Machine-learning estimates, not calculations

## wurtzite AlN, As_N substitutional defect as a nearest neighbour of Li on the Al sublattice
surrogate HSE06 results
remark: shallow levels aren't counted
transition level for +2/+1 relative to the VBM: 1.7 eV

## β-Si3N4, one Li atom in an interstitial position and Ag at a site normally held by Si on neighbouring sites
ML-predicted HSE06 results
fixed-charge binding energy for Ag_Si(-3) + Li_i(+1) → Ag_Si–Li_i(-2): 2.68 eV

## Al2O3 in C2/m, interstitially diffusing Sc in the +3 charge state, θ-phase
estimated r2SCAN results
diffusion barrier: 1.17 eV

## h-BN in P63/mmc, interstitial Cu and substitutional In on the B site side by side
ML-HSE06 results
remark: shallow levels aren't counted
E(+2/+1) − E_VBM: 0.72 eV

## zinc-blende AlAs, N_As-Co_i complex
ML-HSE06 results
remark: shallow levels aren't counted
+1/0 transition level relative to the CBM (downward): 0.3 eV

## InGaZnO4 in P2/m, F occupying one O site in the first coordination shell of a single La atom replacing In, an ordered alloy
ML-predicted HSE06 results
energy released by the reaction F_O(+1) + La_In(0) → F_O–La_In(+1): 0.18 eV

## quartz (SiO2) in P3221, complex of interstitial F and a vacant Si site at nearest-neighbour separation
ML-estimated HSE06 results
remark: shallow levels aren't counted
ε(0/-1) above the valence band maximum: 2.59 eV

## MoS2 in P63/mmc, P interstitial [-1], bulk 2H
surrogate HSE06 results
long-range migration barrier: 0.99 eV

## rock-salt MgO, first-neighbour pair formed by Al on the Mg sublattice and one Fe atom in an interstitial position
ML-predicted HSE06 results
remark: shallow levels aren't counted
thermodynamic charge transition level (+1/0) from the valence band: 6.41 eV

## zincblende InP, defect pair of an In monovacancy and interstitial vanadium
ML-predicted HSE06 results
remark: shallow levels aren't counted
donor level (+/0) above Ev: 0.09 eV

## Ga2O3, Ag interstitial [+2], β-phase
ML-estimated r2SCAN results
hopping barrier for long-range diffusion: 0.29 eV

## wurtzite GaN, Al_Ga-Ni_i complex
estimated HSE06 results
remark: shallow levels aren't counted
transition level above valence band (+1/0): 1.83 eV

## germanium, complex of palladium substituting for germanium and interstitial fluorine
estimated HSE06 results
binding energy at E_F = mid-gap: 0.51 eV

## cubic Sc2O3 in Ia-3, Na-on-Sc substitution adjacent to Cl substituting for O
ML-estimated HSE06 results
complex binding energy for total charge +1: 1.24 eV

## monoclinic HfO2 in P21/c, Br in place of one O atom next to F substituting for O
ML-estimated HSE06 results
Fermi-level-dependent binding energy at mid-gap: 0.02 eV

## C in Fd-3m, Si substituting for C adjacent to one Be atom in an interstitial position
ML-predicted HSE06 results
binding energy (positive if they attract) (Si_C(0) + Be_i(0) → Si_C–Be_i(0)): 0.08 eV

## α-quartz GeO2 in P3121, nearest-neighbor pair of a Co atom at an interstitial site and interstitial Cl
surrogate HSE06 results
complex binding energy for total charge 0: 1.46 eV

## tetragonal SrTiO3, complex of carbon replacing a titanium atom and tin replacing a strontium atom
ML-HSE06 results
remark: shallow levels aren't counted
charge transition level (+3/+2) below the conduction band minimum: 2.95 eV

## Hf0.5Zr0.5O2 in hafnia's polar orthorhombic form, with Hf and Zr in alternate (001) planes, vacancy on the Hf sublattice adjacent to the Re-on-Zr substitution
surrogate HSE06 results
binding energy for Re_Zr(+3) + v_Hf(-1) → Re_Zr–v_Hf(+2): 0.89 eV

## orthorhombic Si2N2O, mobile interstitial Pd [+2]
ML-predicted r2SCAN results
activation energy for migration: 0.56 eV

## fluorite CeO2, Mn on Ce's site next to interstitial F
ML-HSE06 results
remark: shallow levels aren't counted
ε(-1/-2) above the valence band maximum: 1.95 eV

## wurtzite ZnO, -1 state of La(Zn) diffusing via V(Zn)
ML-predicted HSE06 results
diffusion barrier: 1.63 eV

## zinc-blende GaAs, nearest-neighbor pair of a vacancy on the Ga site and a Mn_Ga substitution
ML-predicted HSE06 results
complex binding energy for total charge -1: 0.37 eV

## 3C-SiC, nearest-neighbor pair of a missing C atom and substitutional Au on the Si sublattice
ML-estimated HSE06 results
binding energy (positive if they attract) (Au_Si(-1) + v_C(+2) → Au_Si–v_C(+1)): 3.03 eV